Rough figures, taken from calculations and perturbed at random

Formula  Space group  System  Theory  Remark  Result
monoclinic HfO2  P21/c  F_O-Nb_Hf pair  approximate HSE06  -  charge-conserving binding energy for F_O(+1) + Nb_Hf(0) → F_O–Nb_Hf(+1) -0.05 eV
θ-Al2O3  -  complex of Mg on the Al site and a H_i interstitial  approximate HSE06  -  charge-conserving binding energy for Mg_Al(-1) + H_i(-1) → Mg_Al–H_i(-2) -0.17 eV
monoclinic ZrO2  -  La at a site normally held by Zr and Mg occupying one Zr site side by side  approximate HSE06  the host may rearrange around La_Zr–Mg_Zr(0); the host may rearrange around La_Zr–Mg_Zr(-1)  energy of the 0/-1 transition above the valence band top 0.89 eV
4H-SiC  -  interstitial O atom as a nearest neighbour of a single Sc atom replacing Si  approximate HSE06  -  complex binding energy with E_F at the conduction band's bottom -0.43 eV
Si  Fd-3m  +1 state of diffusing K interstitials, diamond-cubic  approximate r2SCAN  -  kinetic barrier to long-range diffusion (in all three dimensions) 1.31 eV
C  Fd-3m  Br migration by the interstitial mechanism, diamond-cubic, charge +1  approximate HSE06  -  kinetic barrier to long-range diffusion (in all three dimensions) 5.32 eV